| Compound | Space group | Case | Method | Remark | Result |
|---|---|---|---|---|---|
| stack with a mixed oxide of molybdenum (75%) and boron (25%) between amorphous SiO2 and amorphous HfO2 | - | - | ML-r²SCAN | a learned potential made the glass; this method failed a lab check; the HfO2 is largely crystalline | threshold shift -0.229 V |
| monoclinic Ra3Th3Cu14SiS18 | C2/m | - | ML-r²SCAN+rVV10 | without LO-TO splitting | top optical phonon 470 cm-1 |
| Pd3Re on amorphous ZrO2 | - | - | ML-r²SCAN | a learned potential made the glass | unrelaxed work of separation 1.15 J/m² |
| 3C-Ag (111) on top of rock-salt NbN (100) | - | - | ML-r²SCAN+rVV10 | this method failed a lab check | work of separation 1.52 J/m² |
| AgCu2BiO4 | Pmn21 | (110) surface | ML-r²SCAN | - | surface energy 0.50 J/m2 |
| Nb4CrC4 | I4/m | - | ML-GGA-PBEsol | - | bulk modulus 256 GPa |
| amorphous Sr48Si34Ta18 oxide | - | - | an ML model of a learned potential | - | density 4.58 g/cm³ |
| Mo (110)/ML HfS2 contact | - | - | ML-r²SCAN+rVV10 | - | unrelaxed work of separation 2.07 J/m² |
| Fr2Li11Bi3Te2 | R3m | - | ML-r²SCAN+D4 | - | estimated band gap 1.01 eV |
| trigonal Ba2(BO3)Cl | P-3m1 | - | ML-r²SCAN | - | energy of formation -3.05 eV/atom |
| cubic GaN (110) deposited on hexagonal MoS2 (0001) | - | - | ML-r²SCAN+rVV10 with HSE06 band edges | - | valence offset (film less substrate) -0.76 eV |
| cubic ordered Hg0.25Zn0.75Te | P-43m | - | ML-GW (G0W0 from r²SCAN) | - | estimated band gap 1.64 eV |
| orthorhombic Mg2FeAl3O8 | Imm2 | - | ML-r²SCAN+U | - | hole mass 4.6 m_e |
| ScAl11 | Pma2 | - | ML-r²SCAN | - | plasma frequency 6.31 eV |
| a-As12Se69S19 (at.%) | - | - | ML-r²SCAN+rVV10 | a learned potential made the glass | density 3.85 g/cm³ |
| junction between Cd0.125Zn0.875Se0.625Te0.375 and Hg0.3125Zn0.6875S0.9375Se0.0625, coherently strained to (110)-oriented ZnSe | - | - | ML-HSE06 + SOC | this method failed a lab check | hole barrier from the first layer into the second 0.94 eV |